barium lanthanum nickel nitride (Ba3La6Ni9N5) in Immm, no. 71 was studied in ML-PBEsol, where its energy advantage of parallel spin alignment over the best alternative arrangement equals 0 meV per magnetic atom.
copper ruthenium selenide (Cu2RuSe3) in Pnna, no. 52 was studied in ML-r2SCAN, where its energy advantage of parallel spin alignment over the best alternative arrangement equals -5 meV per magnetic atom.
Within ML-r2SCAN, iron nickel boride (Fe2Ni5B) in P4/m, no. 83 is found to have an energy advantage of parallel spin alignment over the best alternative arrangement of 23 meV per magnetic atom.
Ca2MnO3 in Immm was studied in ML-r2SCAN, where its energy advantage of parallel spin alignment over the best alternative arrangement equals -25 meV per magnetic atom.